Machine-learning estimates, not calculations

Q: What does ML-HSE06 give for migration of the C interstitial in gallium(III) antimonide (q = -2)?
A: The migration barrier is 1.01 eV.

Task: estimate the ML-r2SCAN result for migration of the B interstitial in diamond-cubic carbon (q = 0).
Answer: migration barrier 1.2 eV

Q: What does estimated r2SCAN give for migration of the Ta interstitial in rhombohedral yttrium oxide fluoride (q = +5)?
A: The migration barrier is 2.37 eV.

Task: estimate the ML-predicted HSE06 result for migration of the N interstitial in elemental silicon (q = 0).
Answer: migration barrier 1.22 eV

Q: What does estimated r2SCAN give for migration of the S interstitial in cadmium(II) telluride (q = -2)?
A: The migration barrier is 1.06 eV.

Q: What does ML-estimated r2SCAN give for the W–vacancy pair moving on the Ge sublattice in germanium (q = -1)?
A: The migration barrier is 1.38 eV.

Task: estimate the ML-predicted r2SCAN result for migration of the Sb interstitial in gallium monophosphide (q = +3).
Answer: migration barrier 1.6 eV

Task: estimate the ML-predicted HSE06 result for the W–vacancy pair moving on the In sublattice in bixbyite diindium trioxide (q = -3).
Answer: migration barrier 2.83 eV

Task: estimate the surrogate r2SCAN result for C migration by the vacancy mechanism in ZrSiO4 (I41/amd) (zircon-type, on O's site, paired with a vacancy of O, charge +2).
Answer: migration barrier 2.13 eV

Q: What does estimated HSE06 give for Au migration by the interstitial mechanism in BeO (P63mc) (wurtzite, charge -1)?
A: The migration barrier is 1.05 eV.

Q: What does surrogate r2SCAN give for the Ga–vacancy pair moving on the Zr sublattice in tetragonal zirconium(IV) oxide (q = -5)?
A: The migration barrier is 2.52 eV.

Q: What does ML-r2SCAN give for migration of the Re interstitial in ordered crystalline indium gallium zinc oxide (q = +1)?
A: The migration barrier is 1.24 eV.

Q: What does ML-estimated r2SCAN give for migration of the Au interstitial in zinc monoselenide (q = -1)?
A: The migration barrier is 0.72 eV.

Q: What does ML-estimated r2SCAN give for the Re–vacancy pair moving on the Ga sublattice in β-gallium sesquioxide (q = -3)?
A: The migration barrier is 2.7 eV.

Q: What does estimated HSE06 give for P migration by the interstitial mechanism in SiC (P63mc) (4H, charge 0)?
A: The migration barrier is 1.5 eV.

Q: What does ML-estimated r2SCAN give for migration of the Bi interstitial in indium monophosphide (q = +3)?
A: The migration barrier is 1.38 eV.